amorphous Hf-B (27 at.% B, balance Hf) was studied in ML-r2SCAN (remark: a learned potential made the glass), where its gravimetric density equals 12.90 g/cc.

hexagonal Sr(10-11)/tetragonal XeF2(101) was studied in ML-r²SCAN+rVV10 with HSE06 band edges (remark: this method failed a lab check), where its electron Schottky barrier equals 0.55 eV.

Within ML-r²SCAN+rVV10, monolayer GeS on Ta(110) is found to have an energy per unit area to separate the interface into unrelaxed slabs of 5.05 J/m².

monolayer SnS on NiSi2(110) was studied in ML-r²SCAN+rVV10, where its energy per unit area to separate the interface into unrelaxed slabs equals 0.62 J/m².

F6 Ge1 Pd1(100) surface (Fm-3m) (from the bulk band edges) was studied in ML-r2SCAN, where its ionisation energy equals 9.04 eV.

the interface of In0.4375Ga0.5625As0.125P0.875 with InxGa1−xP (x = 0.125) (substrate: In0.0625Al0.9375P(001)) was studied in ML-HSE06 with spin–orbit coupling (remark: this method failed a lab check), where its CBO (second layer − the first layer) equals 0.09 eV.

Within ML-r2SCAN, Mg2 Pt9 Ti1 (P4/mmm) is found to have an intraband plasma frequency of 4.64 eV.

amorphous As15Sb17Se29Te39 was studied in ML-r²SCAN+D3 (remark: a learned potential made the glass), where its energy of formation equals 0.00 eV per atom.

C11H16Se2O6Zn (P1) was studied in ML-r²SCAN+rVV10, where its hole effective mass equals 5.8 mₑ.

Within ML-r²SCAN with HSE06 band edges, a F atom occupying an O lattice site in δ-Ho2Si2O7 (Pnma) (remark: further charges may be stable; 4f levels left out) is found to have a transition level ε(0/+) measured from the VBM of 5.43 eV.

orthorhombic Hf3AlN(021)/trigonal SrMg2Bi2(0001) was studied in ML-r²SCAN+rVV10 with HSE06 band edges (remark: this method failed a lab check), where its electron Schottky barrier equals 0.32 eV.

Within ML-r2SCAN, In2Ga8Pb2O19 (R3) is found to have a heat of formation of -1.79 eV per atom.

Within an ML model of the study of adsorption in HSE06+D4 (starting from r²SCAN+rVV10's structures), the (10-10) surface of Nd2NiSb2 (P63mc) is found to have an adsorption energy E_ads of COOH calculated using HSE06 with the D4 dispersion correction of -2.26 eV.

Within ML-r²SCAN+rVV10, amorphous Ge-Si-O (cation ratio Ge:Si = 86:14) (remark: a learned potential made the glass) is found to have a Young's modulus E of 45.7 GPa.

Within ML-HSE06, CaCoTi2O6 (P42/nmc) is found to have an estimated energy band gap of 2.92 eV.

O7 Sb2 Sr2(31-1) surface (C2/m) was studied in ML-r2SCAN, where its specific surface energy equals 0.75 J/m².

Mn1 O3 Pb1 (P-43m) was studied in ML-r2SCAN, where its electronic dielectric constant equals 9.6.

TaS2 on 6H-SiC(0001) was studied in ML-r²SCAN with HSE06 band edges (remark: this method failed a lab check), where its electron Schottky barrier equals 0.01 eV.

Within ML-r²SCAN+rVV10, Ca8AgAs5 (I-4) is found to have an estimated energy band gap of 1.18 eV.

hexagonal WC(10-11)/tetragonal BaTiO3(100) was studied in ML-r²SCAN+rVV10 with HSE06 band edges (remark: this method failed a lab check), where its electron Schottky barrier equals 0.29 eV.

Within ML-r2SCAN, Mn11TlCu10Se16 (Pc) is found to have a bulk modulus K of 56 GPa.

Within ML-r²SCAN with HSE06's shift, amorphous Al67Co33 oxynitride with 16% N (remark: a learned potential made the glass; this method failed a lab check) is found to have an estimated optical band gap Eg from the Tauc plot of 4.04 eV.

amorphous AlSiYHfON (17.6 at.% Al, 11.7 at.% Si, 5.5 at.% Y, 4.3 at.% Hf, 49.3 at.% O and 11.6 at.% N) was studied in ML-r²SCAN+rVV10 (remark: a learned potential made the glass), where its formation energy E_f equals -2.89 eV per atom.

Rh(111) on a rock salt-structured VC(110) substrate was studied in ML-r²SCAN+rVV10 (remark: this method failed a lab check), where its interface separation energy equals 5.19 J/m².